Estimates for ideal, clean interfaces

{"formula": "tetragonal CoPt (100) on zinc-blende boron nitride (100)", "xc": "surrogate r2SCAN+rVV10", "remark": "this method failed a lab check: work of separation", "work of separation [J/m²]": 4.4}
{"formula": "iron (110)–Al-terminated vanadium aluminum carbide (0001) (211 MAX type) interface", "xc": "surrogate r2SCAN+rVV10", "remark": "this method has passed no lab check, and failed one on pairs that react", "work of separation [J/m²]": 4.1}
{"formula": "cubic YNiBi (100) on 4H silicon carbide (10-10)", "xc": "surrogate r2SCAN+rVV10", "work of separation [J/m²]": 2.5}
{"formula": "orthorhombic palladium monogermanide (101) on orthorhombic K2PtS2 (011)", "xc": "surrogate r2SCAN+rVV10", "remark": "this method failed a lab check: work of separation", "work of separation [J/m²]": 0.7}
{"formula": "orthorhombic perovskite sodium magnesium fluoride (010) on cubic barium oxide (100)", "xc": "surrogate r2SCAN+rVV10", "work of separation [J/m²]": 1.8}
{"formula": "P63/mmc NbSe2(0001) on Pnma MoGe2(100)", "xc": "surrogate r2SCAN+rVV10", "work of separation [J/m²]": 1}
{"formula": "Fm-3m HoS(100) on Fm-3m NiSi2(110)", "xc": "surrogate r2SCAN+rVV10", "work of separation [J/m²]": 1.5}
{"formula": "tetragonal tellurium dioxide (100) on orthorhombic Cs2P3 (100)", "xc": "surrogate r2SCAN+rVV10", "work of separation [J/m²]": 0.5}
{"formula": "P63/mmc NiAs(10-11) on R-3m Sr2NI(0001)", "xc": "surrogate r2SCAN+rVV10", "remark": "this method failed a lab check: work of separation", "work of separation [J/m²]": 0.4}
{"formula": "tetragonal cadmium tin arsenide (110) on cubic cesium tellurium chloride (110)", "xc": "surrogate r2SCAN+rVV10", "work of separation [J/m²]": 0.3}
{"formula": "tetragonal dimolybdenum boride (101) on orthorhombic nickel germanide (001)", "xc": "surrogate r2SCAN+rVV10", "work of separation [J/m²]": 3.8}
{"formula": "γ-Ni (110) on tetragonal AlInAs2 (112) [zincblende (110)]", "xc": "surrogate r2SCAN+rVV10", "remark": "this method failed a lab check: work of separation", "work of separation [J/m²]": 3}
{"formula": "cubic SrPd2 (100) on tetragonal Zr5Te4 (100)", "xc": "surrogate r2SCAN+rVV10", "work of separation [J/m²]": 1.2}
{"formula": "cubic copper tantalum sulfide (110) on orthorhombic praseodymium scandate (100)", "xc": "surrogate r2SCAN+rVV10", "work of separation [J/m²]": 1.1}
{"formula": "NaCl-type thorium monophosphide (100) on cubic lithium chloride (100)", "xc": "surrogate r2SCAN+rVV10", "remark": "this method failed a lab check: work of separation", "work of separation [J/m²]": 0.5}
{"formula": "tetragonal MnGa (001) on rhombohedral nickel carbide (10-14)", "xc": "surrogate r2SCAN+rVV10", "work of separation [J/m²]": 4.3}